| Compound | Space group | Method | Elastic tensor component C66 [GPa] |
|---|---|---|---|
| orthorhombic Fe2Ge5LaNi2 | Pnma, No. 62 | ML-DFT (r2SCAN) | 70 |